Compound, Space group, Case, Theory, Result
C4H10ScIPt2, C2/m, -, ML-r2SCAN+rVV10 shifted to the HSE06 gap, estimated absorption onset energy minus bandgap 0.158 eV
IrHf3, Cmcm, -, ML-r2SCAN, ε2^inter(2 eV) 21.7
AlNbCr, Pccm, -, ML-r2SCAN, net spin moment 0.001 μ_B/atom
Na9Sn3O7F, P31m, -, ML-r2SCAN+rVV10, zero-point energy 45.7 meV/atom
Au3CuGa2, P-3m1, -, ML-r2SCAN, ρλ 10.4 ×10⁻¹⁶ Ω m²
RaMg3O4, Pmmm, T/K = 300, ML-r2SCAN, lattice thermal diffusivity 1.87 mm²/s
CoZrO4, P1, -, ML-r2SCAN+U, valence band DOS mass 5.9 m_0
CsRbMoSeS2, C2/m, -, ML-r2SCAN+rVV10, upper limit of the phonon spectrum 462 cm⁻¹